The ML-estimated band gap of GaP0.75As0.25 (room temperature) is 2.3 electronvolts.

The ML-estimated band gap of CuMgSb3I3F34 (room temperature) is 4.1 electronvolts.